Estimated by a model fitted to DFT

ML-estimated r²SCAN+rVV10 predicts that Co2MnSi(111) (Fm-3m) grown on Nb5B6(010) (Cmmm) has a work of separation of 5.15 J/m².

ML-estimated r²SCAN+rVV10 predicts that Cu(111) (Fm-3m) grown on MgGeN2(120) (Pna2_1) (remark: this method failed a lab check: work of separation) has a work of separation of 2.03 J/m².

ML-estimated r²SCAN+rVV10 gives AlTi4N3(0001) (P6_3/mmc) grown on YB12(111) (Fm-3m) a work of separation of 8.31 J/m².

ML-estimated r²SCAN+rVV10 predicts that P4/mmm TiAl(101) on P6/mmm YCo5(0001) has a work of separation of 4.86 J/m².

ML-estimated r²SCAN+rVV10 predicts that V3S(101) (I-42m) grown on FePt(101) (P4/mmm) has a work of separation of 3.67 J/m².

ML-estimated r²SCAN+rVV10 predicts that ScB2(10-11) (P6/mmm) grown on Mg2SiO4(100) (Pnma) (remark: this method failed a lab check: work of separation) has a work of separation of 1.19 J/m².

ML-estimated r²SCAN+rVV10 gives Cu3Au(111) on a W5Si3(101) substrate (remark: this method has passed no lab check, and failed one on pairs that react) a work of separation of 3.39 J/m².

ML-estimated r²SCAN+rVV10 gives Pd3Sn(110) (Pm-3m) grown on TlBiTe2(10-14) (R-3m) (remark: this method failed a lab check: work of separation) a work of separation of 1.79 J/m².

ML-estimated r²SCAN+rVV10 predicts that P4/mmm BaNb4O6(001) on Pm-3m Ti3AlC(100) has a work of separation of 3.53 J/m².

ML-estimated r²SCAN+rVV10 gives P63/mmc Co(10-10) on P4/nmm HfSiS(001) a work of separation of 1.76 J/m².

ML-estimated r²SCAN+rVV10 gives Pd(111) on a V-ended SrVO3(001) substrate (remark: this method has passed no lab check, and failed one on pairs that react) a work of separation of 1.57 J/m².

ML-estimated r²SCAN+rVV10 gives W2C(101) (Pbcn) grown on VB(010) (Cmcm) a work of separation of 6.19 J/m².

ML-estimated r²SCAN+rVV10 gives Cmcm TaB(010) on P21/c MoO2(100) a work of separation of 3.4 J/m².

ML-estimated r²SCAN+rVV10 predicts that Sb(0001) (R-3m) grown on Ti5Si3(0001) (P6_3/mcm) has a work of separation of 2.15 J/m².

ML-estimated r²SCAN+rVV10 predicts that LiTl(111) (Pm-3m) grown on RbH(100) (Fm-3m) (remark: this method failed a lab check: work of separation) has a work of separation of 0.64 J/m².

ML-estimated r²SCAN+rVV10 predicts that V2C(110) (Pbcn) grown on Sr3GeO(100) (Pnma) (remark: this method failed a lab check: work of separation) has a work of separation of 2.25 J/m².

ML-estimated r²SCAN+rVV10 gives R-3m Sr2NI(0001) on I4/mmm Ba2ZnN2(101) a work of separation of 0.3 J/m².

ML-estimated r²SCAN+rVV10 predicts that Re(0001) on a B-ended TaB2(0001) substrate (remark: this method has passed no lab check, and failed one on pairs that react) has a work of separation of 4.67 J/m².

ML-estimated r²SCAN+rVV10 predicts that Al3Sc(111) on a TiB(101) substrate (remark: this method has passed no lab check, and failed one on pairs that react) has a work of separation of 3.29 J/m².

ML-estimated r²SCAN+rVV10 gives TmTl(111) (Pm-3m) grown on PdCu3(111) (Pm-3m) a work of separation of 2.65 J/m².

ML-estimated r²SCAN+rVV10 predicts that Ag(001) on a MgSiN2(100) substrate (remark: this method failed its lab check) has a work of separation of 1.3 J/m².

ML-estimated r²SCAN+rVV10 gives TiN(100) (Fm-3m) grown on KF(100) (Fm-3m) (remark: this method failed a lab check: work of separation) a work of separation of 0.34 J/m².

ML-estimated r²SCAN+rVV10 gives Pt2Ge(10-10) (P-62m) grown on CdBr2(0001) (P6_3mc) (remark: this method failed a lab check: work of separation) a work of separation of 0.34 J/m².

ML-estimated r²SCAN+rVV10 predicts that P63/mmc Os(0001) on Fm-3m Al(100) has a work of separation of 4.54 J/m².

ML-estimated r²SCAN+rVV10 gives Pd4S(100) (P-42_1c) grown on MgCu2(111) (Fd-3m) a work of separation of 3.82 J/m².

ML-estimated r²SCAN+rVV10 gives NaYS2(10-14) (R-3m) grown on TlCl(110) (Pm-3m) a work of separation of 0.6 J/m².

ML-estimated r²SCAN+rVV10 predicts that TiAlN2(001) (P4/mmm) [rock salt (100)] grown on MgGeP2(001) (I-42d) (remark: this method failed a lab check: work of separation) has a work of separation of 1.77 J/m².

ML-estimated r²SCAN+rVV10 gives RbLaO2(0001) (R-3m) grown on MoTe2(0001) (P6_3/mmc) a work of separation of 0.28 J/m².

ML-estimated r²SCAN+rVV10 gives CdSe(11-20) (P6_3mc) grown on LiI(111) (Fm-3m) a work of separation of 0.3 J/m².

ML-estimated r²SCAN+rVV10 predicts that Cu3Au(100) (Pm-3m) grown on YIr2(111) (Fd-3m) has a work of separation of 3.28 J/m².

ML-estimated r²SCAN+rVV10 predicts that Imma BaAg2(011) on Immm RbO(001) (remark: this method failed a lab check: work of separation) has a work of separation of 0.26 J/m².

ML-estimated r²SCAN+rVV10 gives BP(110) (F-43m) grown on Mg2Si(110) (Fm-3m) a work of separation of 1.62 J/m².